Machine-learning estimates, not calculations

Task: estimate the surrogate HSE06 result for Zn substituting for C with one Al atom in place of a host C atom as its nearest neighbour in 4H-SiC (remark: shallow levels aren't counted).
Answer: transition level for +1/0 relative to the VBM 1.1 eV

Task: estimate the estimated HSE06 result for aluminum in place of one hafnium atom paired with nickel substituting for hafnium in monoclinic HfO2 (P21/c).
Answer: stabilization energy of the pair in Al_Hf(-1) + Ni_Hf(-3) → Al_Hf–Ni_Hf(-4) -0.17 eV

Q: What does ML-predicted HSE06 give for interstitial Cr in the +2 charge state in Al2O3 (R-3c) (corundum)?
A: The migration barrier is 3.8 eV.